Machine-learning estimates for real and hypothetical materials (not first-principles results)

1. CaLaGa2Pd2Pt10 [Pmmn, #59]: ML-r2SCAN shear modulus 57 GPa